Formula & Theory & Remark & EWF [eV] \\
\hline
AuIr/a-ZrO$_2$ stack & ML-r²SCAN & a learned potential made the glass; this method failed a lab check & 4.80 \\
IrSn/a-HfO$_2$ stack, with 2 interfacial O atoms per nm² & ML-r²SCAN & a learned potential made the glass; this method failed a lab check & 4.74 \\
crystalline W$_3$YN$_4$/a-HfO$_2$ stack, with 4.5 interfacial O atoms per nm² & ML-r²SCAN & a learned potential made the glass; this method failed a lab check & 4.26 \\
Ga on amorphous HfSiO4 with 7 O/nm² between them & ML-r²SCAN & a learned potential made the glass; this method failed a lab check & 4.75 \\
crystalline HfWN$_2$/a-HfO$_2$ stack, with 2 interfacial O atoms per nm² & ML-r²SCAN & a learned potential made the glass; this method failed a lab check & 4.05 \\
Al$_3$Cd/a-SiO$_2$ stack & ML-r²SCAN & a learned potential made the glass; this method failed a lab check & 3.82 \\
crystalline ScMo/a-ZrO$_2$ stack, with 7 interfacial O atoms per nm² & ML-r²SCAN & a learned potential made the glass; this method failed a lab check & 3.49 \\
crystalline AlTc/a-ZrO$_2$ stack, with 7 interfacial O atoms per nm² & ML-r²SCAN & a learned potential made the glass; this method failed a lab check & 4.18 \\
crystalline MoTaN2 on amorphous ZrO2 with 2 O/nm² between them & ML-r²SCAN & a learned potential made the glass; this method failed a lab check & 3.98 \\
Re$_3$Pt/a-ZrO$_2$ stack & ML-r²SCAN & a learned potential made the glass; this method failed a lab check & 4.44 \\
Ba$_3$Sb/a-SiO$_2$ stack & ML-r²SCAN & a learned potential made the glass; this method failed a lab check & 2.79 \\
Zr$_3$Al/a-HfO$_2$ stack & ML-r²SCAN & a learned potential made the glass; this method failed a lab check & 3.50 \\
Tc on amorphous Al2O3 with 7 O/nm² between them & ML-r²SCAN & a learned potential made the glass; this method failed a lab check & 5.36 \\
TaHf/a-ZrO$_2$ stack & ML-r²SCAN & a learned potential made the glass; this method failed a lab check & 3.77 \\
Pt3Ni on amorphous HfO2 & ML-r²SCAN & a learned potential made the glass; this method failed a lab check & 4.97 \\
Ti$_3$Lu/a-Al$_2$O$_3$ stack & ML-r²SCAN & a learned potential made the glass; this method failed a lab check & 3.49 \\
Nb$_3$Os/a-SiO$_2$ stack & ML-r²SCAN & a learned potential made the glass; this method failed a lab check & 3.93 \\
crystalline TaFe/a-ZrO$_2$ stack & ML-r²SCAN & a learned potential made the glass; this method failed a lab check & 3.81 \\
crystalline OsRu/a-HfO$_2$ stack & ML-r²SCAN & a learned potential made the glass; this method failed a lab check & 4.62 \\
largely disordered Zr3Rh on amorphous Al2O3 & ML-r²SCAN & a learned potential made the glass; this method failed a lab check & 3.62 \\
Hf$_3$Al/a-Al$_2$O$_3$ stack & ML-r²SCAN & a learned potential made the glass; this method failed a lab check & 3.67 \\
crystalline Ta$_3$Be/a-ZrO$_2$ stack & ML-r²SCAN & a learned potential made the glass; this method failed a lab check & 3.70 \\
TaTi/a-HfO$_2$ stack, with 2 interfacial O atoms per nm² & ML-r²SCAN & a learned potential made the glass; this method failed a lab check & 3.70 \\
OsMo/a-HfSiO$_4$ stack & ML-r²SCAN & a learned potential made the glass; this method failed a lab check & 4.29 \\
CuZn/a-Al$_2$O$_3$ stack & ML-r²SCAN & a learned potential made the glass; this method failed a lab check & 3.93 \\
crystalline Ta$_3$ZrC$_4$/a-Al$_2$O$_3$ stack & ML-r²SCAN & a learned potential made the glass; this method failed a lab check & 3.80 \\
Ta$_3$Ca/a-ZrO$_2$ stack & ML-r²SCAN & a learned potential made the glass; this method failed a lab check & 3.55 \\
largely disordered RuZr/a-Al$_2$O$_3$ stack & ML-r²SCAN & a learned potential made the glass; this method failed a lab check & 3.69 \\
CuAl/a-HfO$_2$ stack & ML-r²SCAN & a learned potential made the glass; this method failed a lab check & 3.57 \\
crystalline Nb$_3$Ta/a-HfSiO$_4$ stack, with 2 interfacial O atoms per nm² & ML-r²SCAN & a learned potential made the glass; this method failed a lab check & 4.11 \\
Pt$_3$Al/a-ZrO$_2$ stack, with 2 interfacial O atoms per nm² & ML-r²SCAN & a learned potential made the glass; this method failed a lab check & 5.03 \\
RuY/a-HfO$_2$ stack & ML-r²SCAN & a learned potential made the glass; this method failed a lab check & 3.35 \\